Estimates, from a fitted model

# ML-estimated average atomic volume [Å³ per atom]; ML-estimated formation enthalpy [eV per atom]; ML-estimated bulk modulus B [GPa]; ML-estimated melting point [K]
HfCa4As4 [P-43n, cubic] | 25.8, -1.26, 51, 1857
Zn2Ho2S5 | 21.9, -1.73, 68, 1598
NdSb2Pt | 24.1, -0.97, 90, 1644
Pd22Yb3 | 15.66, -0.35, 170, 1760
I4C2S3O4 | 25.6, -0.43, 10, 417
FeDyGe2S7 | 21.7, -0.92, 47, 1238
NaGa2Pd | 17.19, -0.48, 67, 870
NaBAs2H2O8 | 11.11, -1.69, 43, 833
YbS2Er | 21.4, -2.34, 80, 2382
Ga4Mg3C5O17F4 | 10.55, -2.26, 90, 1225
Rh3Sm2Si5 [C2/c, monoclinic] | 16.54, -0.97, 150, 1839
Sr4GdLa3O10 | 16.87, -3.45, 100, 2192
Eu2GeN3 [Cmce, orthorhombic] | 14.90, -1.07, 120, 1779
PtNdSb | 24.0, -1.25, 110, 1859
Nd21Sb7Ru8C12 | 21.6, -0.69, 90, 1667
Eu5Na3Se7S6 | 24.3, -1.54, 42, 1138
TaHo2 | 26.0, 0.01, 64, 1768
Pb4Zr4Cu4C4ClO28 | 13.28, -1.91, 72, 1311
Ge9H8S [P21/c] | 17.65, 0.06, 19, 488
SnGeO4 | 10.64, -1.96, 220, 1726
CuYb2 | 28.0, -0.17, 31, 798
Zn14Y2B | 15.88, -0.28, 90, 1145
Sm3GeN | 22.4, -1.15, 90, 1969
H3N5O | 9.68, 0.07, 12, 311
Cu5Au [Cmmm, orthorhombic] | 12.67, -0.04, 150, 1216
Ru3Gd2Ga10 | 16.81, -0.53, 110, 1407
C4H6OSZn | 10.85, -0.26, 13, 453
PdTbKO3 | 14.88, -2.28, 90, 1741
CrSe2 | 19.73, -0.63, 43, 1322
PtS2Cl6 | 26.1, -0.42, 12, 410
AlMn2PN4 [Pmn21, orthorhombic] | 10.87, -0.92, 180, 1834
LaSm9Si6O24F6 | 12.84, -3.75, 140, 1987